Machine-learning estimates, not calculations

Crystal	Symmetry	Case	Method	Remark	Result
hexagonal GaN	-	1NN complex of an extra C atom between lattice sites with W substituting for Ga	surrogate HSE06	-	binding energy (attraction positive) for W_Ga(0) + C_i(0) → W_Ga–C_i(0) 2.03 eV
monoclinic HfO2	-	one Cu atom in an interstitial position directly beside substitutional B on the Hf site	surrogate HSE06	shallow levels aren't counted	+1/0 charge-state transition energy above the VBM 2.81 eV
monoclinic ZrO2	-	C_Zr-Mg_Zr pair	surrogate HSE06	-	stabilization energy of the pair in C_Zr(+1) + Mg_Zr(0) → C_Zr–Mg_Zr(+1) 1.27 eV
3C-SiC	F-43m	Mg on C's site next to Sb on Si's site	ML-estimated HSE06	-	binding energy (positive if they attract) (Mg_C(-2) + Sb_Si(+1) → Mg_C–Sb_Si(-1)) 1.42 eV
Si (silicon)	-	defect pair of substitutional Ag and interstitial vanadium	estimated hybrid DFT (HSE06)	-	binding energy (positive if they attract) (between neutral defects) 2.04 eV
HfZrO4	Pc	single Zr interstitial and one Cu atom in an interstitial position side by side, an ordered alloy	surrogate HSE06	shallow levels aren't counted	E(+5/+3) − E_VBM 3.39 eV
β-Ga2O3	-	nearest-neighbor pair of a Fe_i interstitial and an In atom occupying a Ga site	ML-predicted HSE06	shallow levels aren't counted	+2/+1 level below the conduction band minimum 2.15 eV